Estimated by a model fitted to DFT

Formula & Theory & Work of interfacial separation [J/m²] \\
\hline
Ca₃BiN(110) on a Rb₂Te(110) substrate & surrogate r²SCAN+rVV10 & 0.5 \\